Q: What does ML-DFT (r2SCAN) give for a neutral vacant carbon site in Hf4WC5 (I4/m) (at the C-rich extreme)?
A: The E_form is 0.65 eV.

Task: estimate the ML-DFT (r2SCAN) result for Cu18Ge2Pd15Au8 (P-6m2).
Answer: shear modulus G 43.9 GPa

Task: estimate the ML model of a dielectric-dependent hybrid with spin–orbit coupling result for the Sr0.5Pb0.5Zr0.25Ti0.75O3/KTa0.25Sb0.75O3 interface on a (001) GdScO3 substrate (remark: this method failed a lab check).
Answer: VBM of Sr0.5Pb0.5Zr0.25Ti0.75O3 relative to KTa0.25Sb0.75O3 1.48 eV

Task: estimate the ML-DFT (r2SCAN) result for Ba6P2NS (P21/c).
Answer: shear modulus G 14.5 GPa

Task: estimate the ML-DFT (r2SCAN) result for the Ga–Co exchange defect in Co3GaN (Pm-3m) (charge: 0).
Answer: antisite pair formation energy (nearby sites) 2.50 eV

Task: estimate the ML-r²SCAN+rVV10 result for the (1 1 3) facet of Be3PtTe4 (P42/mmc).
Answer: valence band maximum below the vacuum level 5.33 eV

Task: estimate the ML-r²SCAN+rVV10 with HSE06 band edges result for 1L-MoTe2 in contact with PdBi2 (remark: this method failed a lab check).
Answer: electron barrier height 0.37 eV

Task: estimate the ML-DFT (r2SCAN) result for La4ScRu4As2P2O6 (I4/mmm).
Answer: heat of formation -2.42 eV per atom

Task: estimate the ML-r²SCAN+rVV10 with HSE06 band edges result for Pnma SrSnO3(010) on P4/nmm SnO(001).
Answer: VBM of SrSnO3 relative to SnO -2.33 eV

Task: estimate the ML-r²SCAN+rVV10 with HSE06 band edges result for PrOI(001) (P4/nmm)/ZnAl2S4(110) (Fd-3m) (remark: 4f levels left out).
Answer: VBM of PrOI relative to ZnAl2S4 0.40 eV

Q: What does ML-r²SCAN+U give for NiRh5(PO4)6 (P1)?
A: The electron band mass is 13.0 m_0.

Task: estimate the ML-r²SCAN+rVV10 result for Cs2CuCl3 (Pnma).
Answer: electron band mass 0.42 m_0